Estimates for ideal, clean interfaces

| Formula | Theory | Remark | Result |
|---|---|---|---|
| HoTl(100)/erbium antimonide (100) junction | estimated r2SCAN+rVV10 | - | ideal work of separation (W$_{sep}$) 1.8 J/m² |
| P-31m CdAs2O6(10-10) on Fd-3m C(100) | estimated r2SCAN+rVV10 | - | ideal work of separation (W$_{sep}$) 2.9 J/m² |
| LaCu$_{2}$(0001)/body-centered cubic tungsten(110) junction | estimated r2SCAN+rVV10 | - | ideal work of separation (W$_{sep}$) 3.9 J/m² |
| R-3m Y2C(0001) on C2/m NbTe2(20-1) | estimated r2SCAN+rVV10 | - | ideal work of separation (W$_{sep}$) 2.6 J/m² |
| yttrium oxyfluoride (01-12)/hexagonal boron nitride (0001) junction | estimated r2SCAN+rVV10 | - | ideal work of separation (W$_{sep}$) 0.3 J/m² |
| CoPt(001)/zirconium monotelluride (11-20) junction | estimated r2SCAN+rVV10 | - | ideal work of separation (W$_{sep}$) 2.9 J/m² |
| niobium carbide (110) covered by strontium(111) | estimated r2SCAN+rVV10 | this method has passed no lab check, and failed one on pairs that react | separation work 2.4 J/m² |
| Pd$_{7}$Se$_{4}$(010)/Nb$_{3}$Te(100) junction | estimated r2SCAN+rVV10 | - | ideal work of separation (W$_{sep}$) 3.9 J/m² |